Approximate values: calculated results with some random noise added.

The approximate r2SCAN number for the peak energy of the highest guest-atom jump of Ga migration by the vacancy mechanism in Rh (Fm-3m, fcc, on Rh's site, paired with a vacancy of Rh) is 0.36 eV.
Note that the approximate r²SCAN+rVV10 with HSE06 band edges conduction band offset Ec(SnS2) − Ec(MoSeS) for SnS2 on MoSeS is -0.5 eV.
Approximate r²SCAN+rVV10 with HSE06 band edges barrier height ΦBp for Pm-3m ZrIr3(110) on I-42d CuAlS2(101) (remark: this method failed a lab check: a barrier's change between two metals on one substrate): 1.07 eV.
The approximate r2SCAN number for the site energy w.r.t. the main interface site (substitutional, 1st Si atomic layer) of substitutional Se on Ge or Si sites at the Si0.5Ge0.5/Si(001) interface (1.69 × 10¹⁴ atoms per square centimeter) (remark: the alloy is an ordered stand-in) is about 0.02 eV.
Based on approximate r2SCAN, the E(impurity at interface) − E(impurity in bulk Si) for the chlorine interstitial defect at the interface formed by Si0.5Ge0.5 on the (001) face of silicon (0.84 × 10¹⁴ atoms per square centimeter) (remark: the alloy is an ordered stand-in) is estimated at -0.1 eV.
Evaluating the valence band offset Ev(BiTeBr) − Ev(SnS2) for SnS2 on BiTeBr (remark: this method failed a lab check: barrier for holes) with approximate r²SCAN+rVV10 with HSE06 band edges gives about 0.7 eV.
Within the approximate r2SCAN approximation, the E(Ge site, bulk Si0.25Ge0.75) − E(main interface site) for Bi in place of Ge or Si at the interface of Ge on Si0.25Ge0.75(001) (1.59×10¹⁴ per cm²) (remark: the alloy is an ordered stand-in) takes the value about 0.0 eV.
The value we adopt for the approximate r2SCAN E(d = 4.33 Å) − E(nearest pair) for q = 0 (lowest found) of the (Hf_Al + N_O) complex in alpha-aluminum(III) oxide is about 0.64 eV.
Note on Sc in Cu at 850 K: segregation energy at the most favorable site with approximate r2SCAN is -0.94 eV.
